Formula & Symmetry & Functional & Electronic dielectric constant \\
\hline
rhombohedral sodium neodymium selenide NaNdSe2 & No. 166 & ML-hybrid DFT (HSE06) & 5.48 \\